Estimates for ideal, clean interfaces

Compound; Functional; Remark; Work of separation [J/m^2]
P6/mmm BaAg5(0001) on Cmcm SrSn(001); ML-predicted r2SCAN+rVV10; -; 1.27
film of R-3c Al₂O₃(0001) on Pnma BaCl₂(001); ML-predicted r2SCAN+rVV10; -; 1.26
film of Fm-3m Co₂FeAl(111) on Fm-3m LiH(100); ML-predicted r2SCAN+rVV10; this method failed a lab check: work of separation; 1.5
film of P6₃/mmc Be(0001) on P3₁21 Te(10-10); ML-predicted r2SCAN+rVV10; this method failed a lab check: work of separation; 0.65
film of R3m NiS(11-20) on Fd-3m Fe₃O₄(100); ML-predicted r2SCAN+rVV10; -; 1.46
P-62m TaN(10-10) on Pm-3m LaPd3(100); ML-predicted r2SCAN+rVV10; -; 3.42
Ca(001) on Li₂CO₃(001); ML-predicted r2SCAN+rVV10; this method failed a lab check: a work of adhesion's change between two substrates; 0.62
Ir(001) on TiO2-ended SrTiO3(001) (cubic perovskite structure); ML-predicted r2SCAN+rVV10; this method failed a lab check: a work of adhesion's change between two substrates; 1.92
Pnma PtSi(011) on P42/mnm RuO2(101); ML-predicted r2SCAN+rVV10; -; 2.38
P42/mnm SnO2(100) on Fm-3m CeO2(111); ML-predicted r2SCAN+rVV10; -; 1.5
film of Pm-3m Ti₃AlN(100) on Ibam SiS₂(010); ML-predicted r2SCAN+rVV10; this method failed a lab check: work of separation; 1.9
film of I4₁/amd YSi₂(001) on Pm-3m ScPd₃(111); ML-predicted r2SCAN+rVV10; -; 3.03